Rough figures, taken from calculations and perturbed at random

With approximate HSE, we obtain for the (N_As–Cu_Ga) defect complex in ZB GaAs a pair binding energy for (Cu_Ga–N_As)^-1 formed from Cu_Ga^-1 + N_As^0 (positive means attraction) of 0.23 eV.
With approximate HSE, we obtain for Sc on Hf's site next to W on Hf's site in HfZrO4 (Pc) (an ordered alloy) (remark: some electrons of Sc_Hf–W_Hf(-4) may be the host's own; some electrons of W_Hf(-3) may be the host's own) a pair binding energy for (Sc_Hf–W_Hf)^-4 formed from Sc_Hf^-1 + W_Hf^-3 (positive means attraction) of -0.45 eV.
With approximate HSE, we obtain for K migration by the interstitial mechanism in ZnO (P63mc) (wurtzite, charge +1) a ΔEm for migration in the (0 0 1) plane of 0.11 eV.
With approximate HSE, we obtain for the (As_Ge–Al_Ge) defect complex in diamond-cubic Ge a pair binding energy for (Al_Ge–As_Ge)^0 formed from Al_Ge^-1 + As_Ge^+1 (positive means attraction) of 0.46 eV.
Calculations on the (Vac_Hf–S_O) defect complex in monoclinic HfO2 (P21/c, no. 14) with approximate HSE (remark: the host may rearrange around S_O–v_Hf(+4); S_O–v_Hf(0) can rearrange into a lower defect; S_O–v_Hf can rearrange into a lower defect) yield a transition level ε(+4/0) measured from the VBM of 2.53 eV.
Calculations on the (Vac_Al–Ga_Al) defect complex in θ-Al2O3 (C2/m, no. 12) with approximate HSE (remark: Ga_Al–v_Al(-3) may not be converged; v_Al(-3) may not be converged) yield a pair binding energy for (Ga_Al–Vac_Al)^-3 formed from Ga_Al^0 + Vac_Al^-3 (positive means attraction) of 0.2 eV.
Calculations on the (Cl_C–As_Si) defect complex in 4H-SiC (P63mc, no. 186) with approximate HSE yield a pair binding energy for (As_Si–Cl_C)^+3 formed from As_Si^+1 + Cl_C^+2 (positive means attraction) of -0.05 eV.
With approximate HSE, we obtain for the (H_i–Vac_Hf) defect complex in hafnon (HfSiO4) (remark: the host may rearrange around v_Hf–H_i(+1)) a transition level ε(+1/-1) measured from the VBM of 1.42 eV.
With approximate HSE, we obtain for the (Be_Ga–As_N) defect complex in alpha-GaN (remark: As_N–Be_Ga can rearrange into a lower defect) a transition level ε(0/-1) measured from the VBM of 1.23 eV.
Calculations on Ge on Si's site next to Mg on Si's site in alpha-quartz SiO2 (P3221) with approximate HSE yield a transition level ε(0/-1) measured from the VBM of 2.05 eV.
With approximate HSE, we obtain for F migration by the interstitial mechanism in MgO (Fm-3m) (rock-salt, charge -1) a ΔEm for 3D migration of 0.42 eV.
With approximate HSE, we obtain for Y on Ca's site next to a vacancy of F in CaF2 (Fm-3m) a pair binding energy for (Y_Ca–Vac_F)^-1 formed from Y_Ca^0 + Vac_F^-1 (positive means attraction) of 0.3 eV.
With approximate HSE, we obtain for W_In in bixbyite In2O3 (Ia-3, no. 206) (remark: at or just beyond a band edge in HSE06) a transition level ε(+3/+2) measured from the VBM of 2.54 eV.
With approximate r²SCAN, we obtain for Al migration by the interstitial mechanism in ZrO2 (P42/nmc) (tetragonal, charge +3) (remark: 1 of the search's elastic bands or relaxations gave no result, which could hide a lower path; The r2SCAN search in 96 sites also met a path whose top is at only about 2.1 eV) a ΔEm for migration in the (0 0 1) plane of 3.3 eV.
Calculations on the (Al_Si–Al_Si) defect complex in diamond cubic Si (Fd-3m, no. 227) with approximate HSE yield a pair binding energy for (Al_Si–Al_Si)^-2 formed from Al_Si^-1 + Al_Si^-1 (positive means attraction) of -1.01 eV.
With approximate HSE, we obtain for N on Se's site next to a vacancy of Se in 2H-WSe2 (P63/mmc) (remark: N_Se–v_Se(-2) has its parts in two layers) a transition level ε(-1/-2) measured from the VBM of 1.15 eV.
With approximate HSE, we obtain for Li on Al's site next to Zn on Al's site in wurtzite AlN (P63mc) a transition level ε(-1/-2) measured from the VBM of 1.32 eV.
With approximate r²SCAN, we obtain for S hopping between interstitial positions in rhombohedral YOF (2- charge state) (remark: In r2SCAN a form with the displaced host atom further from the guest, or the host further rearranged, lies up to 0.2 eV below the lowest compact form) a ΔEm for migration in the (0 0 1) plane of 0.44 eV.
With approximate HSE, we obtain for Be hopping between interstitial positions in bulk 2H-WS2 (2+ charge state) a ΔEm for migration in the (0 0 1) plane of 0.93 eV.
With approximate HSE, we obtain for the (Vac_O–Al_Si) defect complex in tetragonal ZrSiO4 (I41/amd, no. 141) a pair binding energy for (Al_Si–Vac_O)^+2 formed from Al_Si^0 + Vac_O^+2 (positive means attraction) of 0.71 eV.
Calculations on Cr hopping between interstitial positions in zinc-blende AlAs (1+ charge state, unpaired electrons: 5) with approximate r²SCAN yield a ΔEm for 3D migration of 0.97 eV.
Calculations on Mo hopping between interstitial positions in hexagonal BN (2+ charge state, unpaired electrons: 2) with approximate HSE yield a ΔEm for migration in the (0 0 1) plane of 1.54 eV.
With approximate HSE, we obtain for As hopping between interstitial positions in tetragonal SrTiO3 (5+ charge state) a ΔEm for 3D migration of 1.37 eV.
With approximate r²SCAN, we obtain for the Ru–vacancy pair moving on the Ti sublattice in C54 TiSi2 a ΔEm ([0 1 1] direction) of 4.52 eV.
Calculations on Ca hopping between interstitial positions in zinc-blende CdTe (2+ charge state) with approximate HSE yield a ΔEm for 3D migration of 1.01 eV.
Calculations on the Se–vacancy pair moving on the S sublattice in zinc-blende ZnS (2+ charge state) with approximate HSE yield a ΔEm for 3D migration of 2.37 eV.
Calculations on the (Mg_In–Cd_In) defect complex in cubic InP (F-43m, no. 216) with approximate HSE yield a pair binding energy for (Cd_In–Mg_In)^-1 formed from Cd_In^-1 + Mg_In^-1 + h⁺ (positive means attraction) of -0.01 eV.
Calculations on B on Be's site next to B on Be's site in wurtzite BeO (P63mc) with approximate HSE (remark: the host may rearrange around B_Be–B_Be(-4); B_Be–B_Be(-4) may not be converged) yield a transition level ε(-2/-4) measured from the VBM of 7.89 eV.
Calculations on the (Vac_Si–C_Si) defect complex in beta-Si3N4 (P63/m, no. 176) with approximate HSE (remark: the host may rearrange around C_Si–v_Si(-1); C_Si–v_Si can rearrange into a lower defect; v_Si can rearrange into a lower defect) yield a pair binding energy for (C_Si–Vac_Si)^-1 formed from C_Si^0 + Vac_Si^-1 (positive means attraction) of 1.91 eV.
With approximate HSE, we obtain for the (H_i–Vac_Ge) defect complex in alpha-quartz GeO2 (remark: v_Ge–H_i can rearrange into a lower defect; v_Ge can rearrange into a lower defect) a pair binding energy for (Vac_Ge–H_i)^0 formed from Vac_Ge^-1 + H_i^+1 (positive means attraction) of 2.75 eV.
With approximate r²SCAN, we obtain for the Cu–vacancy pair moving on the Ir sublattice in fcc Ir a ΔEm for 3D migration of 2.41 eV.
With approximate HSE, we obtain for the (Li_Zn–Li_Zn) defect complex in monoclinic InGaZnO4 (P2/m, no. 10) (long-range-ordered alloy) (remark: the host may rearrange around Li_Zn–Li_Zn(0)) a pair binding energy for neutral pair from neutral constituents (positive means attraction) of 0.63 eV.